Machine-learning estimates, not calculations

ML-estimated r²SCAN+rVV10 predicts that R-3m RbSmS2(0001) on P63/mmc MoTe2(0001) has a work of separation of 0.2 J/m^2.

ML-estimated r²SCAN+rVV10 gives an I4/mmm Hf3Te2(001)/P-6m2 ZrTe(11-20) junction a work of separation of 0.5 J/m^2.